Estimates, from a fitted model

For each compound: ML-estimated volume per atom [Å³]; ML-estimated hardness [GPa]; ML-estimated formation enthalpy [eV per atom]; ML-estimated thermal conductivity k [W/m·K]
Na<sub>0.2</sub>Ni<sub>0.8</sub>Sb: 19.4 4.81 -0.30 21
Fe3(AsO4)2: 12.1 4.74 -1.55 3.3
AgB<sub>3</sub>F<sub>6</sub>H<sub>15</sub>Mn<sub>6</sub>P: 10.2 2.40 -0.98 1.5
C<sub>7</sub>ClNa<sub>7</sub>O<sub>2</sub>: 15.4 1.90 -0.69 2.7
Yb3CoO: 21 3.34 -1.28 1.5
H<sub>4</sub>MgO<sub>2</sub>S<sub>6</sub>: 16.6 1.55 -0.61 1.6
Ce<sub>3</sub>PtSbZn<sub>33</sub>: 16.4 4.63 -0.27 18
BaCo<sub>3</sub>O<sub>14</sub>V<sub>4</sub>: 12.9 5.8 -2.24 2.2
AgClF<sub>4</sub>: 15.5 0.67 -0.92 0.59
F<sub>3</sub>H<sub>10</sub>NaO<sub>5</sub>STe<sub>5</sub>: 14.3 1.16 -0.97 0.74
H<sub>4</sub>Na<sub>2</sub>NbO<sub>6</sub>: 10.8 2.18 -1.82 1.3
C<sub>30</sub>Cl<sub>6</sub>F<sub>6</sub>Li<sub>30</sub>O<sub>2</sub>Zn: 12.3 2.34 -0.91 2.9
ZrMnS3: 20 2.80 -1.50 1.8
H8TaCr3O3F3: 9.6 3.80 -1.31 2.1
As<sub>3</sub>O<sub>9</sub>Ti: 12.9 6.0 -1.79 3.8
Cmcm CdCoO<sub>4</sub>Ti: 11.7 7.4 -2.17 2.4
NaRb2ErF6: 17.1 1.41 -3.61 1.6
Eu2CdSb2: 31 2.30 -0.97 1.0
TiH<sub>3</sub>CCl<sub>3</sub>: 16.5 1.33 -0.91 2.2
HLaO<sub>5</sub>S: 12.0 3.67 -2.39 2.5
ClH<sub>4</sub>NO<sub>5</sub>Sr<sub>5</sub>Ta: 15.1 3.59 -2.21 1.2
Ba<sub>9</sub>Br<sub>6</sub>CO<sub>25</sub>: 17.3 2.12 -1.68 1.1
In<sub>20</sub>LuV<sub>2</sub>: 24 1.45 -0.10 12
PH<sub>4</sub>C<sub>3</sub>N<sub>2</sub>F<sub>6</sub>: 11.1 1.36 -1.14 2.0
In<sub>0.45</sub>Ge<sub>0.55</sub>Te: 29 1.20 -0.27 0.8
Cl<sub>4</sub>Ge<sub>2</sub>H<sub>5</sub>N<sub>4</sub>P<sub>3</sub>S: 17.8 1.72 -0.46 1.9
Fd-3m Sm<sub>1.9</sub>Bi<sub>0.1</sub>Ir<sub>2</sub>O<sub>7</sub>: 12.5 11.6 -2.23 3.3
NiP<sub>2</sub>Rb<sub>2</sub>: 27 2.52 -0.56 1.6
(H3O)2ZrI6: 24 1.13 -0.90 0.9
B<sub>2</sub>Be<sub>2</sub>CsFMgO<sub>6</sub>: 11.9 7.4 -2.95 2.8
Gd2NiTe4: 28 2.11 -1.16 1.0
Rb2MoSe4Cl4: 29 0.87 -1.10 0.69